Surrogate-model predictions

Formula  Method  Remark  Work of interfacial separation [J/m²]
K2Te(110) with a Hf5Ge3(10-11) overlayer  estimated r2SCAN+rVV10  this method failed a lab check: work of separation  0.9
PtO2(100) with a HfGe2(010) overlayer  estimated r2SCAN+rVV10  this method failed a lab check: work of separation  4.8